Estimates for ideal, clean interfaces

Q: What does ML-estimated r2SCAN+rVV10 give for hexagonal Tc(10-11) covered by hexagonal WC(11-20)?
A: The work per unit area to separate the interface into two free surfaces is 6.09 J m-2.

Task: estimate the ML-estimated r2SCAN+rVV10 result for monoclinic ZrSe3(001) covered by hexagonal NbSe2(0001) (remark: this method failed a lab check: work of separation).
Answer: work per unit area to separate the interface into two free surfaces 0.31 J m-2

Task: estimate the ML-estimated r2SCAN+rVV10 result for tetragonal BaTiO3(100) covered by tetragonal AlInAs2(001) [zincblende (100)].
Answer: work per unit area to separate the interface into two free surfaces 1.19 J m-2

Task: estimate the ML-estimated r2SCAN+rVV10 result for C49 ZrSi2(010) covered by NaTl-type LiGa(111).
Answer: work per unit area to separate the interface into two free surfaces 1.9 J m-2

Q: What does ML-estimated r2SCAN+rVV10 give for fcc Co(100) covered by tetragonal Nb5Ge3(101)?
A: The work per unit area to separate the interface into two free surfaces is 4.12 J m-2.

Task: estimate the ML-estimated r2SCAN+rVV10 result for rhombohedral GaF3(01-12) covered by rhombohedral NdAlO3(0001).
Answer: work per unit area to separate the interface into two free surfaces 1.76 J m-2

Q: What does ML-estimated r2SCAN+rVV10 give for the OsO2(110)–Sc(0001) interface (remark: this method has passed no lab check, and failed one on pairs that react)?
A: The reversible work per unit area to separate the interface into two free surfaces is 5.63 J m-2.

Q: What does ML-estimated r2SCAN+rVV10 give for P63/mmc Ti3Al(0001) on I41md NbP(101)?
A: The work per unit area to separate the interface into two free surfaces is 4.15 J m-2.

Q: What does ML-estimated r2SCAN+rVV10 give for Pm-3m ZrRh3(110) on P4132 Nb3Al2C(110)?
A: The work per unit area to separate the interface into two free surfaces is 5.1 J m-2.

Q: What does ML-estimated r2SCAN+rVV10 give for fcc Al(110) covered by C15 NdMg2(110)?
A: The work per unit area to separate the interface into two free surfaces is 2.06 J m-2.

Q: What does ML-estimated r2SCAN+rVV10 give for hexagonal NbB2(11-20) covered by cubic YPt3(100)?
A: The work per unit area to separate the interface into two free surfaces is 4.47 J m-2.

Task: estimate the ML-estimated r2SCAN+rVV10 result for the Nb-terminated Nb2AlC(0001)–Cd(0001) interface (remark: this method has passed no lab check, and failed one on pairs that react).
Answer: reversible work per unit area to separate the interface into two free surfaces 3.26 J m-2